Rough figures, taken from calculations and perturbed at random

approximate hybrid DFT (HSE06) run on h-boron nitride (space group No. 194), complex formed by boron-site carbon and a nitrogen-on-boron antisite finished: transition level above valence band (+1/0) = 2.88 eV
approximate DFT (r2SCAN) run on cubic C (carbon) (space group No. 227), helium diffusing interstitially, diamond-cubic, net charge 0 finished: migration barrier (in all three dimensions) = 2.37 eV